# Machine-learning estimates for materials that may not exist

Au dissolved in Al at 700 K was studied in ML-r²SCAN, where its free energy of grain boundary segregation equals -0.44 eV.

a hexagonal Ti2AlC(0001) contact on cubic CaSe(100) was studied in ML-r²SCAN+rVV10 with HSE06 band edges (remark: this method failed a lab check), where its Ec − EF at the interface equals 0.03 eV.

SiO2-Al2O3-CaO-B2O3 glass (molar ratio 49.1:16.4:25.2:9.4) was studied in ML-r²SCAN+rVV10 (remark: a learned potential made the glass), where its energy of formation equals -3.06 eV per atom.

Within ML-r²SCAN+rVV10 with HSE06 band edges, a cubic ScPt3(100) contact on hexagonal CaAgP(10-10) (remark: this method failed a lab check) is found to have an Ec − EF at the interface of 0.09 eV.